According to ML-r2SCAN meta-GGA, InS (Immm, No. 71) has a predicted band gap of 1.6 eV.